Machine-learning estimates, not calculations

{"compound": "tetragonal rutile SnO₂", "system": "Ga-for-Sn substitution neighboring Li at an interstitial site", "method": "surrogate HSE06", "binding energy (positive if they attract) (Fermi level at the valence band's top) [eV]": -0.01}
{"compound": "monoclinic HfO₂", "space_group": "P2₁/c", "system": "hafnium divacancy", "method": "ML-predicted HSE06", "binding energy (positive if they attract) (v_Hf(0) + v_Hf(0) → v_Hf–v_Hf(0)) [eV]": 1.13}
{"compound": "α-quartz SiO₂", "system": "Hf-for-Si substitution neighboring C at an interstitial site", "method": "ML-predicted HSE06", "binding energy (positive if they attract) (Hf_Si(0) + C_i(-2) → Hf_Si–C_i(-2)) [eV]": 1.37}
{"compound": "β-Si₃N₄", "system": "P-for-Si substitution neighboring Li at an interstitial site", "method": "ML-HSE06", "binding energy (positive if they attract) (P_Si(-1) + Li_i(+1) → P_Si–Li_i(0)) [eV]": 1.71}